Estimates for ideal, clean interfaces

According to estimated r2SCAN+rVV10, P-4m2 HgCdTe₂ (100) [zincblende (110)] with a Pm-3n Mo₃Ge (100) overlayer (remark: this method failed a lab check: work of separation) has a work per unit area to separate the interface into two free surfaces of 2 J m⁻².
According to estimated r2SCAN+rVV10, Pm-3m TbMg (111) with a P6₂22 NbSi₂ (10-11) overlayer has a work per unit area to separate the interface into two free surfaces of 2.9 J m⁻².
According to estimated r2SCAN+rVV10, Im-3m Fe (110) with a P6₃/mmc Os (0001) overlayer has a work per unit area to separate the interface into two free surfaces of 5.8 J m⁻².
According to estimated r2SCAN+rVV10, Pm-3n V₃Si (111) with a Pm-3n Mo₃Si (100) overlayer has a work per unit area to separate the interface into two free surfaces of 5 J m⁻².
At the estimated r2SCAN+rVV10 level, P-6m2 LiPd(10-10) on I4/mcm Mo2B(001) shows a work per unit area to separate the interface into two free surfaces of 3.8 J m⁻².
At the estimated r2SCAN+rVV10 level, Cmme Pb2OClF(001) on I-42m Cu2ZnGeSe4(101) shows a work per unit area to separate the interface into two free surfaces of 0.8 J m⁻².
According to estimated r2SCAN+rVV10, P4₂/mnm MoO₂ (001) with a Fm-3m Co (111) overlayer has a work per unit area to separate the interface into two free surfaces of 2.2 J m⁻².
According to estimated r2SCAN+rVV10, Fm-3m Co₂MnGa (111) with a Fm-3m Co₂MnSi (111) overlayer has a work per unit area to separate the interface into two free surfaces of 6.1 J m⁻².